{"compound": "W3Sc2Hf4Ba9O27", "space_group": "P4mm", "method": "ML-r2SCAN+U and HSE06", "low-frequency dielectric constant": 30.4}
{"compound": "MgLi6Te4", "space_group": "Cmcm", "method": "ML-HSE06", "predicted band gap E_g [eV]": 3.18}
{"compound": "Al3Nb2Sc", "space_group": "Pmma", "method": "ML-r²SCAN", "enthalpy of formation [eV per atom]": -0.40}
{"compound": "CsKBi2Se4O16", "space_group": "C2/c", "method": "ML-r²SCAN", "electronic contribution to the dielectric constant from r2SCAN": 3.32}
{"compound": "amorphous In77Ga16Ge7 oxide", "method": "ML-r²SCAN", "remark": "a learned potential made the glass", "static dielectric constant ε_0": 15.1}
{"compound": "Mn3Sr8N8", "space_group": "C2/m", "system": "(0 0 1) surface plane", "method": "ML-r²SCAN", "E_vac − E_F [eV]": 2.53}
{"compound": "calcium triphosphide", "space_group": "C2/m", "system": "(1 1 0) surface plane, from the bulk band edges", "method": "ML-r²SCAN", "IP [eV]": 3.84}
{"compound": "SnLi2Te2", "space_group": "Pnma", "system": "vanadium at the Sn position", "method": "ML-HSE06", "remark": "further charges may be stable", "acceptor ionization energy (-/0) [eV]": 1.18}
{"compound": "Ca2LaMg2Si3AsO14", "space_group": "Ibca", "method": "ML-r²SCAN", "shear modulus μ [GPa]": 78}
{"compound": "AuCo", "space_group": "R-3m", "system": "(01-18) surface plane", "method": "ML-r²SCAN", "specific surface energy [J/m2]": 1.21}
{"compound": "ZrV4B2", "space_group": "Cmmm", "system": "(100) surface", "method": "ML-r²SCAN", "r²SCAN adsorption energy of H [eV]": -1.28}
{"compound": "CdS", "space_group": "Fm-3m", "system": "Sn on Cd's site", "method": "ML-HSE06", "remark": "further charges may be stable", "(0/+) defect level above the top of the valence band [eV]": 1.14}
{"compound": "PbZrO3(001) with a NaHF2(01-12) overlayer", "method": "ML-r2SCAN+rVV10 with HSE06 band edges", "ΔE_v (NaHF2 relative to PbZrO3) [eV]": -4.48}
{"compound": "Mg2In2Ag2Se3O3", "space_group": "Pc", "method": "ML-r2SCAN+rVV10", "average LTC at 300 K excluding isotope scattering, from r2SCAN Boltzmann transport calculations [W/mK]": 0.90}
{"compound": "VO4N", "space_group": "Pcca", "method": "ML-r2SCAN+rVV10", "predicted band gap E_g [eV]": 1.42}
{"compound": "ZnCdHg2S4", "space_group": "I-42m", "system": "cadmium–mercury anti-site defect pair, charge: 0", "method": "ML-r²SCAN", "site-exchange energy for two neighboring atoms [eV]": -0.05}
{"compound": "single-layer PtTe2/Ni(100) interface", "method": "ML-r2SCAN+rVV10", "unrelaxed work of separation W_sep [J/m2]": 1.89}
{"compound": "DyTiSbO6", "space_group": "P312", "system": "(0001) surface", "method": "ML-r2SCAN+rVV10", "remark": "4f levels left out", "IP [eV]": 6.05}
{"compound": "MgLiKTe2", "space_group": "P3m1", "method": "ML-r2SCAN+rVV10", "low-frequency dielectric constant": 8.1}
{"compound": "AlGa3P4", "space_group": "Ama2", "system": "point defect P_Ga", "method": "ML-HSE06", "remark": "further charges may be stable", "acceptor ionization energy (-/0) [eV]": 2.01}
{"compound": "In0.125Al0.0625Ga0.8125As0.75Sb0.25/In0.625Al0.375As on AlP0.4375Sb0.5625(001)", "method": "ML-HSE06 + SOC", "remark": "this method failed a lab check", "ΔE_c (In0.625Al0.375As relative to In0.125Al0.0625Ga0.8125As0.75Sb0.25) [eV]": 0.05}
{"compound": "Sn4Sr10BrClF2", "space_group": "Cmm2", "method": "ML-r²SCAN", "enthalpy of formation [eV per atom]": -1.60}
{"compound": "Au(111) on orthorhombic perovskite-structured CaZrO3(001)", "method": "ML-r2SCAN+rVV10 with HSE06 band edges", "E_c − E_F at the interface [eV]": 2.66}
{"compound": "a-Si13Se9S78 (at.%)", "method": "ML-r2SCAN with HSE06's shift", "remark": "a learned potential made the glass; this method failed a lab check", "predicted Tauc-plot optical bandgap [eV]": 2.31}